Surrogate-model predictions

Q: What does ML-r²SCAN+rVV10 give for P63/mmc Co(0001) on P63mc PbI2(0001) (remark: this method failed a lab check: work of separation)?
A: The work per unit area to separate the interface into two free surfaces is 0.55 J m-2.

Task: estimate the ML-r²SCAN+rVV10 result for TiSb2 (101) on HfN (100).
Answer: work per unit area to separate the interface into two free surfaces 1.81 J m-2

Q: What does ML-r²SCAN+rVV10 give for Li2Te (110) on KHgF3 (110)?
A: The work per unit area to separate the interface into two free surfaces is 1.57 J m-2.

Q: What does ML-r²SCAN+rVV10 give for Fm-3m VN(100) on Imm2 Cu2GeTe3(010)?
A: The work per unit area to separate the interface into two free surfaces is 0.65 J m-2.

Task: estimate the ML-r²SCAN+rVV10 result for CoSi2 (110) on Si (100) (remark: this method failed a lab check: work of separation).
Answer: work per unit area to separate the interface into two free surfaces 2.48 J m-2

Task: estimate the ML-r²SCAN+rVV10 result for TmAu (110) on Ta3B2 (100).
Answer: work per unit area to separate the interface into two free surfaces 3.2 J m-2

Q: What does ML-r²SCAN+rVV10 give for YNiSb (110) on CuGaS2 (110)?
A: The work per unit area to separate the interface into two free surfaces is 1.47 J m-2.

Q: What does ML-r²SCAN+rVV10 give for CoGe2 (111) on MgPd (111)?
A: The work per unit area to separate the interface into two free surfaces is 2.44 J m-2.